At the ML-HSEsol level, Pb5 Ra1 S6 [C2/m] shows a static dielectric constant of 123.
According to ML-r2SCAN+rVV10, monolayer TiS3 on Ir(100) has a unrelaxed work of separation of 3.09 J/m².
At the ML-BEEF-vdW, on RPBE's structures level, a Co4 Mn12 Pt1 W7(01-18) slab [R-3m] shows an adsorption energy of CO by BEEF-vdW of -2.10 eV.
According to ML-r2SCAN+rVV10, an As2 In1 Na1 Rb2(0 1 0) slab [Ibam] has a surface energy of 0.24 J/m².
According to ML-r2SCAN+rVV10, monolayer TiS3 on Pd(110) has a unrelaxed work of separation of 1.84 J/m².
According to ML-r2SCAN, Ga2 H10 Li1 N2 Na1 [P-1] has an electron effective mass of 0.71 electron masses.
According to ML-r2SCAN with HSE06 band edges, S vacancy in Na2HfS3 [C2/m] (in the growth that favours it most) (remark: further charges may be stable) has a formation energy with Fermi level in mid gap of 0.08 eV.
At the ML-r2SCAN+rVV10 level, monolayer PbI2 on Td-WCr2 shows a unrelaxed work of separation of 2.15 J/m².